Approximate values from a learned model for real and hypothetical materials (not simulated directly)

According to ML-r²SCAN+rVV10 with HSE06 band edges, the CaTiO3(100)/Ca2GeO4(100) interface has a VBM of the film relative to the substrate of 0.20 eV.

According to ML-r²SCAN+rVV10 with HSE06 band edges, the ε-GaSe(0001)/GdTaO4(001) interface (remark: 4f levels left out) has a VBM of the film relative to the substrate of 2.87 eV.

At the ML-r²SCAN+rVV10 with HSE06 band edges level, Pbcm CaNb2O4(010) on Pbca ZnSb(100) shows a VBM of the film relative to the substrate of 0.25 eV.

According to ML-r²SCAN+rVV10 with HSE06 band edges, the SrHBr(001)/RbLaO2(0001) interface has a VBM of the film relative to the substrate of -3.93 eV.

According to ML-r²SCAN+rVV10 with HSE06 band edges, the GaP(110)/YBO3(100) interface has a VBM of the film relative to the substrate of 3.36 eV.

According to ML-r²SCAN+rVV10 with HSE06 band edges, Fm-3m CaF2(111) on F-43m InP(100) has a VBM of the film relative to the substrate of -5.34 eV.

At the ML-r²SCAN+rVV10 with HSE06 band edges level, R-3m NaHF2(01-12) on F-43m InAs(110) shows a VBM of the film relative to the substrate of -5.83 eV.

At the ML-r²SCAN+rVV10 with HSE06 band edges level, the SrAgP(0001)/BaSiO3(001) interface shows a VBM of the film relative to the substrate of 5.07 eV.

At the ML-r²SCAN+rVV10 with HSE06 band edges level, the AgIn5Se8(001)/KNbO3(100) interface shows a VBM of the film relative to the substrate of 0.95 eV.

At the ML-r²SCAN+rVV10 with HSE06 band edges level, Fd-3m Si(111) on Pnma BaI2(001) shows a VBM of the film relative to the substrate of 1.90 eV.

According to ML-r²SCAN+rVV10 with HSE06 band edges, the B6O(01-12)/As2Se3(010) interface has a VBM of the film relative to the substrate of -0.68 eV.

At the ML-r²SCAN+rVV10 with HSE06 band edges level, P21/c Ag2SiS3(10-1) on Pmc21 AlInN2(100) [wurtzite (11-20)] shows a VBM of the film relative to the substrate of 0.35 eV.